Estimates from a network trained on simulations for known or invented materials (not first-principles results):

amorphous As30S54Te16
functional: ML-r²SCAN
remark: a learned potential made the glass
εs: 11.9

bismuth orthosilicate (100) (I4̄3d) on antimony (0001) (R3̄m)
functional: ML-r2SCAN+rVV10
remark: this method failed a lab check
W_sep: 0.29 J m⁻²

Th₂Mn₅Ge₆Ru₅ (space group Imm2)
functional: ML-r²SCAN
intraband plasma frequency: 1.59 eV

Ag₅AlS₄ (space group P222₁)
functional: ML-r2SCAN and r2SCAN+rVV10
high-frequency relative permittivity: 7.42

Pt(001) on TaB(101) (CrB structure)
functional: ML-r2SCAN+rVV10
remark: this method failed a lab check
W_sep: 5.03 J m⁻²

Cu₆AlO₈ (space group Fm3̄m), (111) slab
functional: an ML model of the study of adsorption in HSE06+D4 (starting from r2SCAN+rVV10's structures)
HSE06-D4 adsorption energy of CO: -0.96 eV

InCu₂Al₂ (space group I4/mmm), (114) slab
functional: ML-r²SCAN
vacuum work function: 4.29 eV

Ba₂YGeHSO₈ (space group C2/m)
functional: ML-r²SCAN
conduction-band effective mass: 0.70 m_e